Surrogate-model predictions

B on Y's site next to Mn on Y's site in bixbyite Y2O3 was studied in ML-predicted HSE, where its complex binding energy (energy cost of separating the pair) for (B(Y)-Mn(Y))••• formed from B(Y)•• + Mn(Y)• equals 0.41 eV.

Diffusion of Si-site Zn via Si vacancies in diamond-cubic Si (No. 227) (1+ charge state) was studied in ML-r²SCAN, where its migration barrier equals 1.19 eV.

Within estimated HSE, the (Mg(Hf) + Zr(Hf)) complex in ordered Hf₀.₅Zr₀.₅O₂ (No. 7) (alloy in an ordered configuration) (remark: shallow levels aren't counted) is found to have an ε(0/2-) − E_v of 1.11 eV.

The (Cd(Al) + Hᵢ) complex in theta-Al₂O₃ was studied in estimated HSE (remark: shallow levels aren't counted), where its ε(+/0) − E_v equals 0.39 eV.

Within ML-estimated HSE, La on Hf's site next to interstitial K in HfO2 (Pca21) is found to have a complex binding energy (energy cost of separating the pair) for (La(Hf)-Kᵢ)•• formed from La(Hf)• + Kᵢ• of 0.11 eV.

Within ML-HSE, the (Ge(Si) + Ti(C)) complex in 4H-SiC is found to have a complex binding energy (energy cost of separating the pair) for (Ge(Si)-Ti(C))× formed from Ge(Si)× + Ti(C)× of 0.09 eV.

Within ML-predicted HSE, the (Y(La) + Niᵢ) complex in A-La₂O₃ (remark: shallow levels aren't counted) is found to have an E_c − ε(-/2-) of 0.26 eV.

Within ML-predicted HSE, the (Al(Sc) + Coᵢ) complex in C-type Sc₂O₃ is found to have a complex binding energy (energy cost of separating the pair) for (Al(Sc)-Coᵢ)••• formed from Al(Sc)× + Coᵢ••• of 0.74 eV.

Within ML-estimated r²SCAN, diffusion of Ga-site Ca via Ga vacancies in zinc-blende GaSb (No. 216) (4- charge state) is found to have a migration barrier of 2.11 eV.

Within ML-predicted HSE, Pd migration by the interstitial mechanism in ZnSe (F-43m) (zinc-blende, charge +1) is found to have a migration barrier of 0.24 eV.

Within estimated HSE, Ba on Si's site next to Ga on Si's site in beta-Si3N4 (P63/m) (remark: shallow levels aren't counted) is found to have an ε(0/-) − E_v of 1.15 eV.

Within ML-estimated HSE, the (Mn(Al) + Oᵢ) complex in wurtzite AlN (remark: shallow levels aren't counted) is found to have an ε(+/0) − E_v of 1.12 eV.

Diffusion of Ge-site Mn via Ge vacancies in diamond-cubic Ge (No. 227) (2- charge state) was studied in ML-predicted HSE, where its migration barrier equals 1.06 eV.

Within estimated HSE, the (Cl(O) + F(O)) complex in sinoite (Si₂N₂O) is found to have a complex binding energy (energy cost of separating the pair) for neutral defects of 2.86 eV.

Within ML-predicted HSE, the (Be(In) + C(P)) complex in zinc-blende InP (No. 216) is found to have a complex binding energy (energy cost of separating the pair) for (Be(In)-C(P))•• formed from Be(In)′ + C(P)′ + 4 h⁺ of 0.4 eV.

Within surrogate HSE, the (As(N) + Cuᵢ) complex in wurtzite GaN (No. 186) is found to have a complex binding energy (energy cost of separating the pair) for (As(N)-Cuᵢ)• formed from As(N)× + Cuᵢ• of 0.33 eV.